Machine-learning estimates, not calculations

Crystal	Functional	Remark	Work of separation [J/m²]
RbH (110) (Fm-3m)/Cu2HgSiTe4 (001) (I-42m)	surrogate r²SCAN+rVV10	-	0.89
MoTe2 (001) (P21/m)/YSi2 (11-20) (P6/mmm)	surrogate r²SCAN+rVV10	-	0.51
MnPt (110) (P4/mmm)/Li2PdO2 (001) (Immm)	surrogate r²SCAN+rVV10	this method failed a lab check: work of separation	1.48
WSi2 (001) (I4/mmm)/V5Si3 (100) (I4/mcm)	surrogate r²SCAN+rVV10	-	4.94